Estimated by a model fitted to DFT

Crystal & Case & Theory & Remark & Result \\
\hline
4H-SiC & complex of substitutional gold on the silicon sublattice and a fluorine atom at an interstitial site & ML-estimated HSE06 & shallow levels aren't counted & +1/0 ionization level above the VBM 0.36 eV \\
low quartz (SiO2) & O monovacancy paired with substitutional Be on the Si site at nearest-neighbour distance & ML-estimated HSE06 & shallow levels aren't counted & transition level above valence band (-1/-2) 5.62 eV \\